# Values estimated by a neural network for materials that may not exist (not calculations)

ML-r2SCAN with HSE06 band edges gives the YC2/GaP(110) metal-semiconductor junction (remark: this method failed a lab check) an electron barrier of 1.1 eV.
ML-HSE06 predicts that CsTaAs2 (cesium tantalum arsenide) (I-42d, #122) has an estimated band gap of 0.9 eV.
ML-r²SCAN predicts that the intermetallic Zr4PdPt(101) surface (P4/mcc, #124) has a work function of 3.7 eV.
ML-r2SCAN+rVV10 predicts that tetragonal SrWO4(112) on SiC(110) [F-43m] (remark: this method failed a lab check) has a work of separation of 1.6 J/m².
ML-r2SCAN+rVV10 predicts that the (20-1) facet of Tl2Ti4O9 (thallium titanium oxide) (C2/m, #12) has an ionization energy of 5.9 eV.
ML-r²SCAN predicts that the (100) surface of Cu2Ga3Al3TeS9 (P1) has a surface energy of 0.6 J/m2.
ML-r²SCAN gives NiTa2Mo6 (P-31m) an estimated band gap of 0.0 eV.
ML-r²SCAN predicts that the (10-2) surface of La2Si2O7 (P21/m) has an ionization energy of 5.6 eV.
ML-r²SCAN predicts that CuNiP2O7 (C2, #5) has an energy of formation of -1.9 eV/atom.
ML-r2SCAN with HSE06 band edges gives a vacant indium site in Y6Zr3In3N13 (yttrium zirconium indium nitride) (Pm, #6) (at the chemical potential limit most favorable to the defect) (remark: further charges may be stable) a formation energy with Fermi level in mid gap of 3.6 eV.
ML-r²SCAN gives a neutral Sc vacancy in Sc3NbN4 (Pm-3m) (Sc-rich) a defect formation energy of 4.3 eV.
ML-r²SCAN predicts that a magnesium atom occupying a nickel lattice site in NiO (nickel oxide) (Fm-3m, #225) (remark: further charges may be stable) has a transition level above valence band (+1/0) of 0.1 eV.
ML-r2SCAN+rVV10 gives glassy (Al2O3)0.473(SiO2)0.473(B2O3)0.053 (remark: a learned potential made the glass) a density of 2.7 g/cm³.
ML-HSE06 + spin-orbit coupling gives the AlP0.6875As0.3125/Ga0.875Al0.125As heterojunction on a (001) GaAs substrate (remark: this method failed a lab check) a hole barrier from the first layer into the second of -0.7 eV.
ML-r2SCAN with hybrid band edges gives the Ti0.8Pr0.2O1.9/4H-SiC interface (remark: a learned potential made the glass; this method failed a lab check; 4f levels left out) an electron barrier of -0.4 eV.
ML-r2SCAN with HSE06 band edges predicts that Y5Si3 on SiGe(110) (remark: this method failed a lab check) has an electron barrier of 0.5 eV.
ML-r²SCAN gives amorphous Al68Zr16Si16 oxide (remark: a learned potential made the glass) a static dielectric constant of 10.
ML-RPBE predicts that the (100) facet of LuMoO3 (lutetium molybdenum oxide) (Immm, #71) has an adsorption energy of H by RPBE of -0.5 eV.
an ML model of the study of adsorption in HSE06+D4 (starting from r2SCAN's structures) gives the (001) facet of TlCo3O7 (thallium cobalt oxide) (C2/m, #12) an adsorption energy of O by HSE06+D4 of 3.8 eV.
ML-HSE06 predicts that the (113) facet of ZnBeTe2 (zinc beryllium telluride) (P-4m2, #115) (from the bulk band edges) has an ionization energy of 5.5 eV.
ML-r²SCAN gives glassy Al0.65Si0.35O1.459N0.144 (remark: a learned potential made the glass) a formation energy of -2.8 eV/atom.
ML-r²SCAN predicts that W and Zr on each other's sites in SrZrGeIrW (P4mm) (charge: 0) has an energy to exchange two nearby atoms of 0.7 eV.
ML-r2SCAN+rVV10 gives the intermetallic BaSc3(0001) surface (P-3m1, #164) a work function of 2.5 eV.
ML-r²SCAN predicts that Y3In2Ge2 (yttrium indium germanide) (Immm, #71) has a bulk modulus of 72 GPa.
ML-r²SCAN predicts that intermetallic ScHf (Fmmm, #69) has a plasma frequency of 3.3 eV.
ML-r²SCAN gives NaCr3S5 (sodium chromium sulfide) (C2/m, #12) (calculated at 300 K) an isotopically pure lattice thermal conductivity of 5 W/(m K).
ML-r2SCAN+rVV10 predicts that a neutral vacant selenium site in Pt2SnVSe6 (platinum tin vanadium selenide) (P21/m, #11) (under selenium-rich conditions) has a defect formation energy of 1.7 eV.
ML-r2SCAN+rVV10 gives RbPbI3 (Pnma) an energy of formation of -1.2 eV/atom.
ML-r2SCAN+rVV10 gives the (130) facet of MoMnB3 (molybdenum manganese boride) (Cmcm, #63) a surface energy of 2.3 J/m2.
ML-r²SCAN gives SiO2/HfO2 (amorphous, oxide dipole layer with Ce/Ga = 50/50) (remark: a learned potential made the glass; this method failed a lab check; the HfO2 is largely crystalline) a threshold shift of -0.28 V.
ML-r2SCAN+rVV10 gives intermetallic Cs2KInBi2 (Ibam, #72) a mean electron mass of 0.13 m_e.
ML-HSE06 + spin-orbit coupling predicts that the Al0.8125Ga0.1875As0.0625Sb0.9375/In0.1875Al0.1875Ga0.625As0.4375P0.5625 heterojunction on a (001) In0.5625Al0.4375As substrate (remark: this method failed a lab check) has a hole barrier from the first layer into the second of 0.5 eV.